Estimates for ideal, clean interfaces

a TaRu(110)/Hf(0001) junction was studied in surrogate r2SCAN+rVV10, where its work of separation equals 4.7 J/m2.

an YPt2(110)/Cu3Au(100) junction was studied in surrogate r2SCAN+rVV10, where its work of separation equals 3.19 J/m2.

a Rh(100)/NbAu2(10-11) junction was studied in surrogate r2SCAN+rVV10, where its work of separation equals 4.6 J/m2.

the interface between NiAl(110) and Ta2Si(112) (CuAl2 structure) was studied in surrogate r2SCAN+rVV10 (remark: this method has passed no lab check, and failed one on pairs that react), where its work of separation equals 3.28 J/m2.

Within surrogate r2SCAN+rVV10, a MnPt(110)/Ge4As2Te7(0001) junction (remark: this method failed a lab check: work of separation) is found to have a work of separation of 1.43 J/m2.

a ThN(111)/Cu3Au(100) junction was studied in surrogate r2SCAN+rVV10, where its work of separation equals 3.22 J/m2.

a Cu2CdGeTe4(001)/Ba5Sb4(201) junction was studied in surrogate r2SCAN+rVV10, where its work of separation equals 0.99 J/m2.

a BaNbO3(110)/ZnGa2Te4(100) junction was studied in surrogate r2SCAN+rVV10 (remark: this method failed a lab check: work of separation), where its work of separation equals 0.87 J/m2.

Within surrogate r2SCAN+rVV10, a CaGeN2(001)/GaAs(110) junction is found to have a work of separation of 1.22 J/m2.

Fd-3m YIr2(111) on I4/mmm Sr2TiO4(001) was studied in surrogate r2SCAN+rVV10 (remark: this method failed a lab check: work of separation), where its work of separation equals 1.37 J/m2.

Within surrogate r2SCAN+rVV10, a Hf3Ge(100)/ZrB12(100) junction is found to have a work of separation of 5.31 J/m2.

Within surrogate r2SCAN+rVV10, a ScGe(001)/SrZnF4(001) junction (remark: this method failed a lab check: work of separation) is found to have a work of separation of 1.23 J/m2.

Within surrogate r2SCAN+rVV10, a Hf2S(10-12)/Y2Ge2O7(001) junction (remark: this method failed a lab check: work of separation) is found to have a work of separation of 2.21 J/m2.

Within surrogate r2SCAN+rVV10, a PtGe(011)/CuAlTe2(103) junction (remark: this method failed a lab check: work of separation) is found to have a work of separation of 0.77 J/m2.

Within surrogate r2SCAN+rVV10, a LuRh2(110)/V2B3(010) junction is found to have a work of separation of 4.65 J/m2.

a Sb2Te(0001)/Bi2Ir2O7(111) junction was studied in surrogate r2SCAN+rVV10, where its work of separation equals 0.89 J/m2.

the interface between Ni(001) and TiC(001) (rock salt structure) was studied in surrogate r2SCAN+rVV10 (remark: this method has passed no lab check, and failed one on pairs that react), where its work of separation equals 3.56 J/m2.

a NdTe(100)/trigonal SiO2(01-11) junction was studied in surrogate r2SCAN+rVV10 (remark: this method failed a lab check: work of separation), where its work of separation equals 1.47 J/m2.

the interface between Pd(111) and Zr-terminated Zr2SnC(0001) (211 MAX structure) was studied in surrogate r2SCAN+rVV10 (remark: this method has passed no lab check, and failed one on pairs that react), where its work of separation equals 5.25 J/m2.

Within surrogate r2SCAN+rVV10, Pnma IrGe(011) on Fm-3m ScSe(100) is found to have a work of separation of 1.99 J/m2.

a PtGe(011)/Ir(110) junction was studied in surrogate r2SCAN+rVV10, where its work of separation equals 3.53 J/m2.

P42/mnm MoO2(101) on Fm-3m DyH2(111) was studied in surrogate r2SCAN+rVV10, where its work of separation equals 2.61 J/m2.

an AlTi4N3(0001)/Ag2SeO4(001) junction was studied in surrogate r2SCAN+rVV10 (remark: this method failed a lab check: work of separation), where its work of separation equals 5.96 J/m2.

P21/m Ir4Si5(001) on Pnma TiB(001) was studied in surrogate r2SCAN+rVV10, where its work of separation equals 3.91 J/m2.

P6422 TaSi2(10-11) on P6/mmm ThNi2(0001) was studied in surrogate r2SCAN+rVV10, where its work of separation equals 4.71 J/m2.

a Ti5Si4(001)/tetragonal MoO2(100) junction was studied in surrogate r2SCAN+rVV10, where its work of separation equals 2.44 J/m2.

Within surrogate r2SCAN+rVV10, I4/mmm TiAl3(112) on Fm-3m Pb(110) is found to have a work of separation of 1.42 J/m2.

Pm-3m LaSn3(100) on Fm-3m SrF2(111) was studied in surrogate r2SCAN+rVV10 (remark: this method failed a lab check: work of separation), where its work of separation equals 0.55 J/m2.

Within surrogate r2SCAN+rVV10, the interface between La(001) and Sr-terminated SrHfO3(010) (orthorhombic perovskite structure) (remark: this method failed a lab check: a work of adhesion's change between two substrates) is found to have a work of separation of 1.2 J/m2.

Pnma SrZnO2(101) on P-4m2 HgCdTe2(001) [zincblende (100)] was studied in surrogate r2SCAN+rVV10, where its work of separation equals 0.63 J/m2.

Within surrogate r2SCAN+rVV10, the interface between Cd(0001) and CoSi2(111) (fluorite structure) (remark: this method has passed no lab check, and failed one on pairs that react) is found to have a work of separation of 1.77 J/m2.

Within surrogate r2SCAN+rVV10, R-3m Bi(0001) on P4/mbm Nb3B2(111) is found to have a work of separation of 2.08 J/m2.